| Compound | Space group | Functional | Formation energy [eV per atom] |
|---|---|---|---|
| C32 F7 Sr6 | R3 | ML-DFT (r2SCAN) | -0.94 |